Surrogate-model predictions

monoclinic HfO2 [P21/c], interstitial Li next to interstitial Li by estimated hybrid DFT (HSE06) => binding energy of the complex (Li_i^+1 + Li_i^+1 ⇌ (Li_i-Li_i)^+2, positive if bound) -0.1 eV
monoclinic ZrO2, Ge_Zr-Te_O complex by ML-estimated hybrid DFT (HSE06) => binding energy of the complex (neutral defects, positive if bound) 1.63 eV
4H-SiC [P63mc], C on Si's site next to interstitial Na by estimated hybrid DFT (HSE06) => binding energy of the complex (C_Si^0 + Na_i^+1 + 2 e⁻ ⇌ (C_Si-Na_i)^-1, positive if bound) 0.67 eV
anatase TiO2, F_O-Sc_Ti complex by ML-predicted hybrid DFT (HSE06) => binding energy of the complex (F_O^+1 + Sc_Ti^0 ⇌ (F_O-Sc_Ti)^+1, positive if bound) 0.1 eV
zinc-blende ZnSe [F-43m, #216], Cl_Se-Ti_Zn complex by surrogate hybrid DFT (HSE06) => binding energy of the complex (Cl_Se^+1 + Ti_Zn^+2 ⇌ (Cl_Se-Ti_Zn)^+3, positive if bound) -0.93 eV
α-quartz SiO2 [P3_221, #154], Be_Si-C_i complex by ML-hybrid DFT (HSE06) => binding energy of the complex (Be_Si^0 + C_i^+1 ⇌ (Be_Si-C_i)^+1, positive if bound) 5.51 eV
cubic Y2O3 [Ia-3], Sn on Y's site next to interstitial Co by estimated hybrid DFT (HSE06) => binding energy of the complex (Sn_Y^+1 + Co_i^+1 ⇌ (Sn_Y-Co_i)^+2, positive if bound) 0.08 eV
beta-Ga2O3 [C2/m], Nb on Ga's site next to interstitial O by surrogate hybrid DFT (HSE06) => binding energy of the complex (Nb_Ga^+1 + O_i^-2 ⇌ (Nb_Ga-O_i)^-1, positive if bound) 1.78 eV
β-Si3N4, Al_Si-Li_Si complex by ML-predicted hybrid DFT (HSE06) => binding energy of the complex (Al_Si^-1 + Li_Si^-1 ⇌ (Al_Si-Li_Si)^-2, positive if bound) -0.28 eV
Cu2O [Pn-3m], Cl on O's site next to Zr on Cu's site by surrogate hybrid DFT (HSE06) => binding energy of the complex (neutral defects, positive if bound) 1.41 eV
α-Al2O3, Vac_O-Cu_i complex by ML-predicted hybrid DFT (HSE06) => binding energy of the complex (Vac_O^-2 + Cu_i^-1 ⇌ (Vac_O-Cu_i)^-3, positive if bound) 2.46 eV
ZrSiO4 [I4_1/amd, #141], B_Zr-Li_Zr complex by ML-hybrid DFT (HSE06) => binding energy of the complex (B_Zr^+1 + Li_Zr^+1 ⇌ (B_Zr-Li_Zr)^+2, positive if bound) 1.13 eV
diamond-cubic Ge [Fd-3m], As on Ge's site next to Y on Ge's site by ML-hybrid DFT (HSE06) => binding energy of the complex (As_Ge^+1 + Y_Ge^-1 ⇌ (As_Ge-Y_Ge)^0, positive if bound) 0.8 eV
wurtzite GaN [P6_3mc, #186], Sc_Ga-N_i complex by ML-hybrid DFT (HSE06) => binding energy of the complex (Sc_Ga^0 + N_i^+2 ⇌ (Sc_Ga-N_i)^+2, positive if bound) 0.28 eV
diamond cubic Si, Co_i-Co_i complex by ML-predicted hybrid DFT (HSE06) => binding energy of the complex (neutral defects, positive if bound) 0.52 eV
ordered Hf0.5Zr0.5O2 [Pc, #7], I_O-N_O complex, ordered alloy by ML-hybrid DFT (HSE06) => binding energy of the complex (I_O^+1 + N_O^-1 ⇌ (I_O-N_O)^0, positive if bound) 0.45 eV
zircon-type HfSiO4, La_Hf-N_O complex by surrogate hybrid DFT (HSE06) => binding energy of the complex (La_Hf^-1 + N_O^+4 ⇌ (La_Hf-N_O)^+3, positive if bound) 1.89 eV
zinc-blende Si0.5Ge0.5, Ga_Si-Mg_Si complex, ordered alloy by estimated hybrid DFT (HSE06) => binding energy of the complex (Ga_Si^-1 + Mg_Si^0 + h⁺ ⇌ (Ga_Si-Mg_Si)^0, positive if bound) 0.18 eV
wurtzite AlN, C_Al-Ca_Al complex by ML-predicted hybrid DFT (HSE06) => binding energy of the complex (Fermi energy at mid-gap, positive if bound) 1.19 eV
2H-MoS2 [P6_3/mmc, #194], C_i-N_i complex by estimated hybrid DFT (HSE06) => binding energy of the complex (C_i^0 + N_i^-1 ⇌ (C_i-N_i)^-1, positive if bound) 2.12 eV
zinc-blende GaAs, S_As-Y_Ga complex by estimated hybrid DFT (HSE06) => binding energy of the complex (S_As^+1 + Y_Ga^0 ⇌ (S_As-Y_Ga)^+1, positive if bound) 0.33 eV
rhombohedral LaAlO3 [R-3c], B on Al's site next to Cd on Al's site by ML-estimated hybrid DFT (HSE06) => binding energy of the complex (B_Al^+1 + Cd_Al^+1 ⇌ (B_Al-Cd_Al)^+2, positive if bound) 0.5 eV
cubic CaF2, Si_Ca-Y_Ca complex by surrogate hybrid DFT (HSE06) => binding energy of the complex (Si_Ca^0 + Y_Ca^+1 ⇌ (Si_Ca-Y_Ca)^+1, positive if bound) 0.35 eV
A-La2O3, Se_O-Zr_La complex by ML-predicted hybrid DFT (HSE06) => binding energy of the complex (Se_O^0 + Zr_La^-1 ⇌ (Se_O-Zr_La)^-1, positive if bound) 0.86 eV
α-quartz GeO2 [P3121], Ga on Ge's site next to Ti on Ge's site by surrogate hybrid DFT (HSE06) => binding energy of the complex (Ga_Ge^+1 + Ti_Ge^0 ⇌ (Ga_Ge-Ti_Ge)^+1, positive if bound) 0.37 eV
h-BN [P63/mmc], As on B's site next to Hf on B's site by ML-estimated hybrid DFT (HSE06) => binding energy of the complex (As_B^0 + Hf_B^0 ⇌ (As_B-Hf_B)^0, positive if bound) 1.04 eV
cubic diamond (C), H_i-K_i complex by ML-predicted hybrid DFT (HSE06) => binding energy of the complex (H_i^+1 + K_i^+1 ⇌ (H_i-K_i)^+2, positive if bound) -0.56 eV
rutile SnO2 [P4_2/mnm, #136], Vac_O-Ni_i complex by ML-estimated hybrid DFT (HSE06) => binding energy of the complex (Vac_O^0 + Ni_i^+1 ⇌ (Vac_O-Ni_i)^+1, positive if bound) 0.99 eV
indium gallium zinc oxide (InGaZnO4) [P2/m, #10], Na_i-Na_i complex, ordered alloy by surrogate hybrid DFT (HSE06) => binding energy of the complex (Na_i^+1 + Na_i^+1 ⇌ (Na_i-Na_i)^+2, positive if bound) -0.17 eV
tetragonal SrTiO3 [I4/mcm], B on Ti's site next to Ge on Ti's site by surrogate hybrid DFT (HSE06) => binding energy of the complex (B_Ti^0 + Ge_Ti^0 ⇌ (B_Ti-Ge_Ti)^0, positive if bound) 0.02 eV